S22F12I2 (P21/c); ML-r²SCAN+rVV10; electron effective mass m* 6.1 m0
rhombohedral K2PbCr2O8 (R-3m); ML-r²SCAN; electron effective mass m* 2.65 m0